ML-r²SCAN predicts that RhPdCuGa in F-43m has an absorptive part of the interband relative permittivity at 2 eV of 19.2.
ML-r²SCAN gives Cu$_{2}$La$_{3}$Ge$_{4}$ in C2/m an absorptive part of the interband relative permittivity at 2 eV of 16.5.
ML-r²SCAN gives Sn$_{2}$Ni$_{5}$La in R3 an absorptive part of the interband relative permittivity at 2 eV of 15.4.
ML-r²SCAN gives HfZnNi$_{4}$P$_{4}$Pd$_{7}$ in P3m1 an absorptive part of the interband relative permittivity at 2 eV of 17.7.
ML-r²SCAN predicts that Sn$_{2}$PtIrSr in P4/nmm has an absorptive part of the interband relative permittivity at 2 eV of 15.1.
ML-r²SCAN gives Mg$_{2}$Y$_{2}$La in I4/mmm an absorptive part of the interband relative permittivity at 2 eV of 17.2.
ML-r²SCAN gives Ag$_{8}$Cu$_{4}$Ba in I4/mmm an absorptive part of the interband relative permittivity at 2 eV of 7.4.
ML-r2SCAN+rVV10 predicts that In6Ga4Ge5Bi10Se10 in P3m1 has an absorptive part of the interband relative permittivity at 2 eV of 10.9.
ML-r²SCAN gives Ga$_{3}$ZrPt$_{2}$ in P4/mmm an absorptive part of the interband relative permittivity at 2 eV of 17.0.
ML-r²SCAN predicts that PtAg$_{4}$Mg$_{3}$ in I4/mmm has an absorptive part of the interband relative permittivity at 2 eV of 6.47.
ML-r²SCAN gives BiAg$_{2}$Pd$_{8}$ in P2$_{1}$ an absorptive part of the interband relative permittivity at 2 eV of 19.4.
ML-r²SCAN predicts that PdTi$_{4}$ in I4/mmm has an absorptive part of the interband relative permittivity at 2 eV of 19.3.
ML-r²SCAN gives CrIrHf2 in Fm-3m an absorptive part of the interband relative permittivity at 2 eV of 19.7.
ML-r²SCAN gives Co$_{3}$Ga$_{19}$In$_{6}$La$_{6}$ in P-1 an absorptive part of the interband relative permittivity at 2 eV of 29.7.
ML-r²SCAN predicts that AuSb2P in Pmm2 has an absorptive part of the interband relative permittivity at 2 eV of 27.7.
ML-r²SCAN gives SnIr$_{4}$Ca$_{2}$Ge$_{3}$ in P-4m2 an absorptive part of the interband relative permittivity at 2 eV of 16.4.